Machine-learning estimates, not calculations

Calculations on B on Si's site next to Mg on Hf's site in HfSiO4 in I41/amd with ML-predicted HSE06 hybrid DFT yield a binding energy E_b ((B_{Si}-Mg_{Hf})′′′ formed from B_{Si}′ + Mg_{Hf}′′, positive = bound) of -0.74 eV. Calculations on a lithium–sulfur defect pair (Li_{i}–S_{As}) in gallium monoarsenide (GaAs) with surrogate HSE06 hybrid DFT (remark: shallow levels aren't counted) yield an E_c − ε(2+/0) of 0.21 eV. Calculations on a selenium–nitrogen defect pair (Se_{O}–N_{O}) in zinc monoxide (ZnO) with ML-HSE06 hybrid DFT yield a binding energy E_b (Fermi energy at mid-gap, positive = bound) of 0.22 eV. With ML-HSE06 hybrid DFT, we obtain for a silicon–boron defect pair (Si_{i}–B_{Si}) in low quartz (silicon(IV) oxide) a binding energy E_b (Fermi energy at the conduction band edge, positive = bound) of -0.16 eV.